These calculated values have been blurred a little, so none is exact

According to approximate HSE06, the Hf_In-V_In pair in InGaZnO4 [P2/m] (an ordered alloy) (remark: the host may rearrange around Hf_In–v_In(+1); Hf_In–v_In can rearrange into a lower defect; the host may rearrange around v_In(0)) has a binding energy for Hf_In(+1) + v_In(0) → Hf_In–v_In(+1) of 0.44 eV.
At the approximate HSE06 level, a missing Ga atom beside Hf in place of one Ga atom in β-Ga2O3 [C2/m] (remark: Hf_Ga–v_Ga can rearrange into a lower defect; v_Ga can rearrange into a lower defect) shows a charge-conserving binding energy for Hf_Ga(+1) + v_Ga(-1) → Hf_Ga–v_Ga(0) of 1.05 eV.
At the approximate HSE06 level, interstitially diffusing Si in the 0 charge state in AlAs [F-43m] (zinc-blende) (remark: At the highest saddle the closed shell isn't the lowest electronic state; If the spin changes on the way, to 2 unpaired electrons, the barrier in r2SCAN could be as low as 0.52 eV) shows a rate-limiting migration barrier (in all three dimensions) of 0.2 eV.
At the approximate HSE06 level, Mg on the Al site beside a Li_Al substitution in 2H-AlN shows a location of ε(+1/0) above the valence band edge of -0.25 eV.
According to approximate r2SCAN, interstitial Ge atoms in the +2 charge state in Si3N4 (β-phase) has a migration enthalpy (along [0 0 1]) of 0.36 eV.
At the approximate HSE06 level, substitutional N on the O site paired with the Si_Hf substitutional defect at nearest-neighbour distance in HfO2 [Pca21] (remark: some electrons of N_O–Si_Hf(-3) may be the host's own; N_O–Si_Hf(-6) may not be converged; some electrons of N_O–Si_Hf(-6) may be the host's own) shows a -3/-6 level relative to the VBM of 5.71 eV.
At the approximate HSE06 level, the nearest-neighbour configuration of Sr at a site normally held by Hf and C substituting for O in Hf0.5Zr0.5O2 in hafnia's polar orthorhombic form, with Hf and Zr in alternate (001) planes (remark: the host may rearrange around C_O–Sr_Hf(+2)) shows a thermodynamic charge transition level (+2/0) from the valence band of 3.04 eV.
According to approximate HSE06, the nearest-neighbour configuration of a vacant Ge site and a vacancy left by a missing Ge atom in Ge-I has a ε(-3/-4) referenced to the valence band edge of 0.88 eV.
At the approximate r2SCAN level, Cr_i with charge 0 in SiO2 (α-quartz, unpaired electrons: 4) shows a hopping barrier for long-range diffusion (along [0 0 1]) of 1.19 eV.
According to approximate HSE06, Mg in place of one Al atom next to a vacant Al site in alpha-Al2O3 (remark: Mg_Al–v_Al(-4) may not be converged; Mg_Al–v_Al can rearrange into a lower defect) has a position of the -3/-4 level above the VBM of 2.63 eV.
According to approximate HSE06, an extra, interstitial C atom next to interstitial H in 4H-SiC has a (0/-1) level measured from the valence band maximum of 2.92 eV.
At the approximate HSE06 level, La on Zr's site next to Ta on Zr's site in monoclinic ZrO2 [P21/c] (remark: the host may rearrange around La_Zr–Ta_Zr(+2)) shows a +2/+1 level, VBM-referenced of 0.36 eV.
According to approximate r2SCAN, the -1 state of interstitial F in HfSiO4 (zircon-type) has a migration energy (along [0 0 1]) of 0.42 eV.
According to approximate HSE06, the V_O-V_Ti pair in tetragonal SrTiO3 [I4/mcm] (remark: sensitive to the host's soft mode; the perfect host can distort, which the reference lacks; the host may rearrange around v_O–v_Ti(+1); the host may rearrange around v_Ti(-1); v_Ti can rearrange into a lower defect) has a binding energy (positive if they attract) (v_O(+2) + v_Ti(-1) → v_O–v_Ti(+1)) of 1.3 eV.
At the approximate r2SCAN level, Ru_int(0) in InP (zinc-blende, unpaired electrons: 2) shows a rate-limiting migration barrier (in all three dimensions) of 0.89 eV.
At the approximate HSE06 level, Al replacing a B atom paired with C on the B site in h-BN shows a stabilization energy of the pair in Al_B(-1) + C_B(0) → Al_B–C_B(-1) of 0.16 eV.
At the approximate r2SCAN level, the Bi_Si-V_Si pair [+1] in silicon (remark: r2SCAN's barrier changed by -0.30 eV from the smaller supercell to the larger, so it may not be converged in the cell's size; In r2SCAN, at the lowest form, the triplet lies only +0.11 eV from the closed shell before it relaxes, and it has a path only in the smaller cell) shows a rate-limiting migration barrier (in all three dimensions) of 2.03 eV.
At the approximate HSE06 level, the 1NN complex of Fe occupying one Ga site with Cd substituting for Ga in hexagonal GaN shows an energy released by the reaction Cd_Ga(-1) + Fe_Ga(0) → Cd_Ga–Fe_Ga(-1) of 0.06 eV.
At the approximate HSE06 level, a sulfur vacancy paired with an extra, interstitial hydrogen atom in bulk 2H-MoS2 shows a binding energy for v_S(-1) + H_i(0) → v_S–H_i(-1) of 2 eV.
At the approximate HSE06 level, a nearest-neighbor pair of the S vacancy and substitutional Re on the W sublattice in bulk 2H-WS2 (remark: the donor level of Re_W is probably too deep) shows a binding energy (attraction positive) for Re_W(+1) + v_S(0) → Re_W–v_S(+1) of 0.12 eV.
At the approximate r2SCAN level, Na(i) in charge state +1 in TiO2 [P42/mnm] (rutile) shows a kinetic barrier to long-range diffusion (along [0 0 1]) of 0.48 eV.
At the approximate HSE06 level, one S atom in place of a host As atom next to a single As atom replacing Ga in zinc-blende GaAs shows a binding energy (positive if they attract) (As_Ga(0) + S_As(+1) → As_Ga–S_As(+1)) of 0.98 eV.
According to approximate HSE06, the 1NN complex of Ta occupying one W site with an empty W lattice site in 2H-WSe2 has a binding energy when E_F lies at the valence band's top of 0.87 eV.
According to approximate HSE06, the Si_Ga-Si_In complex in In0.5Ga0.5As, with In and Ga in alternate (001) planes (the real alloy is mostly random) (remark: Si_Ga–Si_In(+2) can rearrange into a lower defect) has an energy lowering upon pairing, Si_Ga(+1) + Si_In(+1) → Si_Ga–Si_In(+2) of -0.52 eV.
At the approximate HSE06 level, substitutional Na on the Zn site next to the Ag_Zn substitutional defect in wurtzite ZnO (remark: a level of Na_Zn may be missing) shows a charge-neutral pair binding energy of 0.1 eV.
According to approximate HSE06, a nearest-neighbor pair of Sb at a Ge site and Al substituting for Ge in rutile GeO2 [P42/mnm] has a binding energy (positive if they attract) (Fermi level at the conduction band's bottom) of 0.91 eV.
According to approximate HSE06, the V_Sn defect adjacent to F occupying one O site in rutile SnO2 (remark: the host may rearrange around F_O–v_Sn(0); F_O–v_Sn can rearrange into a lower defect; v_Sn(0) can rearrange into a lower defect; the host may rearrange around v_Sn(0); v_Sn can rearrange into a lower defect) has a binding energy of the neutral pair of 2.94 eV.
At the approximate r2SCAN level, W atom at an interstitial site, q = 0 in zinc-blende BAs (remark: In r2SCAN the search met a form with two or more host atoms on other elements' sites, 2.8 eV under the path's top) shows a diffusion barrier (in all three dimensions) of 3.64 eV.
According to approximate r2SCAN, Ru_Pt with a neighbouring V_Pt in Pt (fcc) (remark: The final single points moved r2SCAN's barrier by -0.27 eV, so it depends on the k-points, or on which electronic state a run finds) has a rate-limiting migration barrier (in all three dimensions) of 1.75 eV.
At the approximate HSE06 level, the Si_Y-Si_Y complex in bixbyite Y2O3 (remark: the host may rearrange around Si_Y–Si_Y(0)) shows a binding energy (positive if they attract) (Si_Y(-1) + Si_Y(+1) → Si_Y–Si_Y(0)) of 1.31 eV.
At the approximate HSE06 level, interstitial F paired with one Ga atom in place of a host Si atom at nearest-neighbour distance in SiGe, ordered as zinc blende (the real alloy is random) (remark: Ga_Si–F_i(0) can rearrange into a lower defect; Ga_Si–F_i can rearrange into a lower defect; F_i(+1) can rearrange into a lower defect; F_i can rearrange into a lower defect) shows a complex binding energy for total charge 0 of 0.24 eV.
At the approximate HSE06 level, a nearest-neighbor pair of a zirconium atom occupying a scandium site and zirconium replacing a scandium atom in cubic Sc2O3 [Ia-3] shows an energy gain upon Zr_Sc(+1) + Zr_Sc(+1) → Zr_Sc–Zr_Sc(+2) of -0.25 eV.